Surrogate-model predictions

We ran ML-predicted HSE06 on substitutional O on the Zn sublattice next to a Ga vacancy in InGaZnO4 (P2/m) (an ordered alloy) and found that its E_B (neutral) is 1.76 eV.

When substitutional arsenic on the tin sublattice next to a vacancy on the tin site in rutile SnO2 is calculated with surrogate HSE06, the binding energy when E_F lies at the conduction band's bottom is 2.13 eV.